# Output of a DFT surrogate for known or invented materials (not first-principles results)

hexagonal Pt6GaGe2 in No. 189; ML-r2SCAN; shear modulus 40.3 GPa
amorphous tantalum titanium hafnium oxide (Ta0.82Ti0.11Hf0.07O2.41); ML-r2SCAN (remark: a learned potential made the glass); static dielectric constant 19.7
KTaO3/BaGe0.5Sn0.5O3 heterojunction, strained to SrTiO3 (001); an ML model of a dielectric-dependent hybrid+SOC (remark: this method failed a lab check); hole barrier from the first layer into the second -0.25 eV
CaSnO3/K0.5Na0.5Ta0.25Nb0.75O3 heterojunction, strained to K0.5Na0.5NbO3 (001); an ML model of a dielectric-dependent hybrid+SOC (remark: this method failed a lab check); electron barrier from the first layer into the second -1.08 eV
chromium in tungsten at 850 K; ML-r2SCAN; free energy of segregation to grain boundaries -0.59 eV
monoclinic LaPr3Zn4Cl4O8 in No. 4; ML-r2SCAN; electronic permittivity by r2SCAN 4.03
amorphous Al57W37Si6 oxide; ML-r2SCAN+rVV10 (remark: a learned potential made the glass); density 4.53 g/cm³
tetragonal PbP3 in No. 141; ML-PBEsol+SOC; phonon-limited resistivity at 300 K 42.6 μΩ cm
monoclinic CsAuS in No. 12; ML-r2SCAN+rVV10; estimated band gap 2.09 eV
Zn2GaO2P in Cmc21, Ni on Zn's site; ML-HSE06 (remark: further charges may be stable); transition level above valence band (+1/0) 0.27 eV
MgAl gate electrode on ZrO2; ML-r2SCAN (remark: a learned potential made the glass); unrelaxed work of separation 2.06 J/m²
Pm-3m SrMg(100)/P-3m1 Ag2F(10-10); ML-r2SCAN+rVV10 (remark: this method failed a lab check); work of separation 3.24 J/m²
4H-SiC/Zr2P2O9 interface; ML-r2SCAN with hybrid band edges (remark: a learned potential made the glass; this method failed a lab check); electron barrier 2.05 eV
YAl0.5Sc0.5O3/NaTa0.5Sb0.5O3 on Na0.5Ag0.5SbO3(001); an ML model of a dielectric-dependent hybrid+SOC (remark: this method failed a lab check); electron barrier from the first layer into the second -1.86 eV
tetragonal ordered Ba0.875Sr0.125Cu2O2 in No. 121; ML-HSE06; estimated band gap 2.79 eV
Zr3Si2 on GaN(0001); ML-r2SCAN; interface energy 0.04 J/m²
AuBe5-type ZrCu5; ML-r2SCAN; shear modulus 66 GPa
P-6m2 ZrTe(11-20) on P-3m1 Ba5Nb4O15(0001); ML-r2SCAN+rVV10 with HSE06 band edges (remark: this method failed a lab check); electron barrier 0.33 eV
triclinic H8C14I3ClO2 in No. 2; ML-r2SCAN; electronic permittivity by r2SCAN 3.50
columbium, Sn as a dilute alloying solute; ML-r2SCAN; heat of solution from its element -0.80 eV
cubic Sr4Mo3S7 in No. 225; ML-r2SCAN; bulk modulus 58 GPa
triclinic BaSr2Li6Cd3Sb6 in No. 2; ML-r2SCAN; hole mass 0.33 m_e
tetragonal Zn21RhW2 in No. 119; ML-r2SCAN (remark: without LO-TO splitting); top optical phonon 263 cm-1
triclinic diarsenic trisulfide in No. 2, Sn dopant on an As site; ML-r2SCAN+rVV10 with HSE06 band edges (remark: further charges may be stable); transition level above valence band (0/-1) 0.91 eV